| Formula | Space group | Case | Theory | Isotopically pure lattice thermal conductivity [W/(m K)] |
|---|---|---|---|---|
| ordered ZnSnAs₁.₅P₀.₅ | #5 | at 300 kelvin | ML-r2SCAN+rVV10 | 19.3 |
| BaAl2O4 | P21/m | at 300 K | ML-r2SCAN+U | 10.4 |